These calculated values have been blurred a little, so none is exact.

The binding energy for (N_O-Si_Ga)• from N_O× + Si_Ga• (energy cost of separating the pair) for the Si_Ga-N_O associate in monoclinic indium gallium zinc oxide (InGaZnO4) (P2/m, modeled as an ordered alloy), according to approximate PBE0, is 0.54 eV.
Modelling Cl as an interstitial at the interface of Si0.5Ge0.5 on Si(111) (1.95×10¹⁴ per cm²) (remark: the alloy is an ordered stand-in) with approximate DFT (r2SCAN), one finds that the impurity energy in bulk Si0.5Ge0.5 relative to bulk silicon is -0.23 eV.
In this work, the binding energy for neutral pair from neutral constituents (energy cost of separating the pair) for Ga on As's site next to Ga on As's site in zinc-blende GaAs (F-43m) at the approximate hybrid DFT (HSE06) level is about 0.67 eV.
The approximate hybrid DFT (HSE06) number for the highest solute-jump saddle-point energy Esp of Ga-vacancy-assisted migration of Ga-site In in cubic gallium(III) antimonide (GaSb) (F-43m, zinc-blende, -3 charge state) is 1.59 eV.
For the free energy change per solute atom on segregation from the bulk to grain boundaries for Al solute in Co at 700 K, the approximate DFT (r2SCAN) value is about -0.06 eV.
The short answer is that the approximate r²SCAN+rVV10 with HSE06 band edges electron barrier height for the Al2O3(11−20) (corundum structure)–CuZn(110) interface is 3.25 eV.
In the case of the F_O-C_O associate in alpha-quartz silicon(IV) oxide (P3221) (remark: C_O–F_O(0) has rearranged away from the named sites; C_O–F_O(-1) has rearranged away from the named sites), the (0/−1) CTL above the VBM from approximate PBE0 is about 4.3 eV.
Question: For TiB2 on Ga2AsP(001) (remark: this method failed a lab check: a barrier's change between two contacts on one III–V crystal; this method failed a lab check: a barrier's change between two nitrides or other such compounds on Si or Ge), what is the hole barrier height in approximate r²SCAN with HSE06 band edges? Answer: 1.2 eV.
